Surrogate-model predictions

Q: What does ML-estimated r²SCAN+rVV10 give for cubic SrMnO3 (110) on an orthorhombic perovskite NaMgF3 (001) substrate?
A: The W_sep is 1.67 J m⁻².

Q: What does ML-estimated r²SCAN+rVV10 give for Fm-3m Au(111) on C2/c BiVO4(11-1) (remark: this method failed a lab check: work of separation)?
A: The W_sep is 0.61 J m⁻².

Q: What does ML-estimated r²SCAN+rVV10 give for chalcopyrite AgGaTe2 (110) on a chalcopyrite ZnSnSb2 (110) substrate?
A: The W_sep is 1.02 J m⁻².

Task: estimate the ML-estimated r²SCAN+rVV10 result for Pm-3m CoAl(110) on Pm-3m BaMoO3(100).
Answer: W_sep 2.53 J m⁻²

Task: estimate the ML-estimated r²SCAN+rVV10 result for cubic Pd13Te3 (111) on a hexagonal LaZn5 (0001) substrate.
Answer: W_sep 3.75 J m⁻²

Task: estimate the ML-estimated r²SCAN+rVV10 result for Fm-3m Au(110) on I41/a BaWO4(101) (remark: this method failed a lab check: work of separation).
Answer: W_sep 0.49 J m⁻²

Task: estimate the ML-estimated r²SCAN+rVV10 result for Mo-terminated Mo2B (001) with a Co (0001) overlayer (remark: this method has passed no lab check, and failed one on pairs that react).
Answer: W_sep 4.96 J m⁻²

Q: What does ML-estimated r²SCAN+rVV10 give for tetragonal Mn3Ga (001) on a monoclinic BiVO4 (010) substrate (remark: this method failed a lab check: work of separation)?
A: The W_sep is 2.19 J m⁻².

Q: What does ML-estimated r²SCAN+rVV10 give for rhombohedral Ti2O3 (01-12) on a cubic Nb3Sn (100) substrate?
A: The W_sep is 2.62 J m⁻².

Task: estimate the ML-estimated r²SCAN+rVV10 result for monoclinic NbSe3 (001) on a β-PbF2 (111) substrate (remark: this method failed a lab check: work of separation).
Answer: W_sep 0.31 J m⁻²

Task: estimate the ML-estimated r²SCAN+rVV10 result for I4/mcm Cr5B3(101) on Pcca BiGaO3(001) (remark: this method failed a lab check: work of separation).
Answer: W_sep 2.45 J m⁻²

Task: estimate the ML-estimated r²SCAN+rVV10 result for Cmc21 Al4CO4(110) on Fm-3m HfO2(111).
Answer: W_sep 1.33 J m⁻²

Task: estimate the ML-estimated r²SCAN+rVV10 result for AlF3 (10−10) with a Pb (001) overlayer (remark: this method failed a lab check: a work of adhesion's change between two substrates).
Answer: W_sep 0.22 J m⁻²

Task: estimate the ML-estimated r²SCAN+rVV10 result for tetragonal ZnSnP2 (110) on a tetragonal BaSrTi2O6 (100) [perovskite (110)] substrate.
Answer: W_sep 0.94 J m⁻²

Q: What does ML-estimated r²SCAN+rVV10 give for cubic ZnSe (110) on a defect chalcopyrite ZnAl2Te4 (100) substrate?
A: The W_sep is 0.18 J m⁻².

Task: estimate the ML-estimated r²SCAN+rVV10 result for orthorhombic NbB (010) on an orthorhombic CoB (001) substrate.
Answer: W_sep 5.03 J m⁻²

Q: What does ML-estimated r²SCAN+rVV10 give for orthorhombic V2B3 (010) on a cubic PrB6 (111) substrate?
A: The W_sep is 3.19 J m⁻².

Task: estimate the ML-estimated r²SCAN+rVV10 result for cubic Cu3Au (110) on a ferroelectric orthorhombic ZrO2 (210) substrate (remark: this method failed a lab check: work of separation).
Answer: W_sep 1.3 J m⁻²

Task: estimate the ML-estimated r²SCAN+rVV10 result for L21 Co2MnAl (100) on a B2 VTc (110) substrate.
Answer: W_sep 5 J m⁻²

Task: estimate the ML-estimated r²SCAN+rVV10 result for tetragonal CoPt (001) on a hexagonal Ru (10-10) substrate.
Answer: W_sep 5.13 J m⁻²

Task: estimate the ML-estimated r²SCAN+rVV10 result for orthorhombic Pd3S (110) on a cubic PbTe (110) substrate (remark: this method failed a lab check: work of separation).
Answer: W_sep 1.77 J m⁻²

Task: estimate the ML-estimated r²SCAN+rVV10 result for trigonal IrGe4 (0001) on a cubic CoSi2 (111) substrate.
Answer: W_sep 2.78 J m⁻²

Q: What does ML-estimated r²SCAN+rVV10 give for P-6m2 TaN(10-10) on Pnma LaYO3(100) (remark: this method failed a lab check: work of separation)?
A: The W_sep is 1.46 J m⁻².

Q: What does ML-estimated r²SCAN+rVV10 give for Fm-3m Co2FeGa(111) on Fm-3m Co2MnSi(111)?
A: The W_sep is 6.01 J m⁻².